Zr7Cu4S16 in R3m, #160
functional: ML-r2SCAN shifted to the HSE06 gap
refractive index at 589 nm: 3.70

Na6O5PCl in F-43m, #216
functional: ML-r2SCAN shifted to the HSE06 gap
refractive index at 589 nm: 1.55

CuCa2O2Cl in R-3m, #166
functional: ML-r2SCAN+rVV10 shifted to the HSE06 gap
refractive index at 589 nm: 1.94

Co12H38CuTe16O12 in P-1, #2
functional: ML-r2SCAN+rVV10 shifted to the HSE06 gap
refractive index at 589 nm: 2.70

In2HgTe3I2 in C2, #5
functional: ML-r2SCAN+rVV10 shifted to the HSE06 gap
refractive index at 589 nm: 3.11

C11H17NO4 in Cc, #9
functional: ML-r2SCAN+rVV10 shifted to the HSE06 gap
refractive index at 589 nm: 1.64

PuRb2Br6 in Fm-3m, #225
functional: ML-r2SCAN+rVV10 shifted to the HSE06 gap
refractive index at 589 nm: 1.97

C12H17ClFNBa in P21, #4
functional: ML-r2SCAN+rVV10 shifted to the HSE06 gap
refractive index at 589 nm: 1.69